Estimated by a model fitted to DFT

fcc Pt (110)/cubic Ir (110) interface / ML-r2SCAN+rVV10 / work of separation: 5.9 J m-2
cubic FeCo (110)/hexagonal V₂AlC (0001) interface / ML-r2SCAN+rVV10 / work of separation: 5.3 J m-2
tetragonal CrO₂ (110)/orthorhombic Zn₂SnO₄ (010) [spinel (110)] interface / ML-r2SCAN+rVV10 (remark: this method failed a lab check: work of separation) / work of separation: 1.5 J m-2
hexagonal Re (0001)/hexagonal BaNiO₃ (11-20) interface / ML-r2SCAN+rVV10 (remark: this method failed a lab check: work of separation) / work of separation: 2.2 J m-2
P-62m Pd2Si(10-10) on Pm-3m TmAu(110) / ML-r2SCAN+rVV10 / work of separation: 2.9 J m-2
cubic YP (100)/orthorhombic TiGe₂ (111) interface / ML-r2SCAN+rVV10 / work of separation: 1 J m-2
orthorhombic HfSi₂ (001)/trigonal TiSe₂ (0001) interface / ML-r2SCAN+rVV10 / work of separation: 0.8 J m-2
cubic YH₂ (111)/cubic Mg₂Sn (111) interface / ML-r2SCAN+rVV10 (remark: this method failed a lab check: work of separation) / work of separation: 0.9 J m-2
α-SnWO₄ (010)/rhombohedral MgPSe₃ (0001) interface / ML-r2SCAN+rVV10 / work of separation: 0.2 J m-2
orthorhombic BaSiN₂ (010)/cubic Cu₃TaSe₄ (110) interface / ML-r2SCAN+rVV10 / work of separation: 1 J m-2
bcc Nb (110)/trigonal La₂O₂S (0001) interface / ML-r2SCAN+rVV10 (remark: this method failed a lab check: work of separation) / work of separation: 1.6 J m-2
B2 VTc (111)/orthorhombic Ag₂GeS₃ (100) interface / ML-r2SCAN+rVV10 (remark: this method failed a lab check: work of separation) / work of separation: 2.5 J m-2